Learned estimates of DFT results for real and hypothetical materials (not first-principles results)

gallium rhodium silicide (Ga₂RhSi) (space group #216) was studied in ML-DFT (r2SCAN), where its Drude plasma frequency equals 6.7 eV. Within ML-DFT (r2SCAN), sodium rhenium oxide (NaRe₂O₆) (space group #123) is found to have a Drude plasma frequency of 4.3 eV.